Values estimated by a neural network for real and hypothetical materials (not simulated directly).

With ML-r2SCAN, we obtain for trigonal MgNd₆Ge₂S₁₄ (P3, No. 143) (at T = 300 K) a frequency below which heat is carried (90%) of 77 cm-1.